Formula & Symmetry & System & Method & Remark & Ionization potential (IP) [eV] \\
\hline
MnZr₂O₆(201) slab & P-1, #2 & from the bulk band edges & ML-r2SCAN+U & - & 7.1 \\
MoCr₃La₂O₁₅(011) slab & P2₁/c, #14 & from the bulk band edges & ML-HSE & - & 9.1 \\
BaMnO₄B(110) slab & P2₁/c, #14 & from the bulk band edges & ML-HSE & - & 5.3 \\
V₂PdF₁₂(10-11) slab & R-3, #148 & from the bulk band edges & ML-HSE & - & 10.4 \\
LuScAl2O6 & Pmn21 & (101) surface, from the bulk band edges & ML-r²SCAN & - & 6.7 \\
BaLaMgAsO6 & P42/mmc & (110) surface, from the bulk band edges & ML-r²SCAN & - & 5.5 \\
WFeLaNaO₆(010) slab & P2₁/m, #11 & from the bulk band edges & ML-HSE & - & 5.0 \\
Cr₂Mo₃O₁₂ (chromium molybdate) & Pbcn, #60 & (010) slab, from the bulk band edges & ML-r²SCAN & - & 8.8 \\
BiTl₃F₆(010) slab & P2₁/c, #14 & from the bulk band edges & ML-HSE & - & 6.3 \\
Lu₃Tm₅O₁₂(10-10) slab & R-3, #148 & from the bulk band edges & ML-r²SCAN & 4f levels left out & 5.2 \\
CsLiUSe3 & Cmcm & (130) surface, from the bulk band edges & ML-HSE & - & 5.0 \\
inverse spinel nickel aluminate(121) slab & Imma, #74 & from the bulk band edges & ML-HSE & - & 7.4 \\
Ag₁₀Ge₃S₁₁(111) slab & P-1, #2 & from the bulk band edges & ML-r²SCAN & - & 5.7 \\
Na₃CrF₆ (sodium hexafluorochromate(III)) & P2₁/c, #14 & (011) slab, from the bulk band edges & ML-r2SCAN+U+rVV10 & - & 5.9 \\
NbYSr₄O₈(201) slab & Cmmm, #65 & from the bulk band edges & ML-HSE & - & 5.3 \\
CuBaP₂O₇(010) slab & P-1, #2 & from the bulk band edges & ML-r²SCAN & - & 6.5 \\
MoCaSbO₆(131) slab & C2/c, #15 & from the bulk band edges & ML-r2SCAN+U & - & 6.1 \\
BaCo₂Sb₂O₈(001) slab & P-1, #2 & from the bulk band edges & ML-HSE & - & 5.0 \\
VCl2 & P-3m1 & (01-13) surface, from the bulk band edges & ML-HSE & - & 6.4 \\
ZrMnO₄(110) slab & Cmc2₁, #36 & from the bulk band edges & ML-HSE & - & 7.6 \\
Al₂Si₂O₇(111) slab & Fd-3m, #227 & from the bulk band edges & ML-r²SCAN & - & 7.9 \\
Mg3Be3Hg4Se10 & C2/m & (111) surface, from the bulk band edges & ML-HSE & - & 6.0 \\
BiBaBS₄(10-1) slab & P2₁/m, #11 & from the bulk band edges & ML-HSE & - & 5.4 \\
YBa₂SbO₆(110) slab & Fm-3m, #225 & from the bulk band edges & ML-r²SCAN & - & 6.1 \\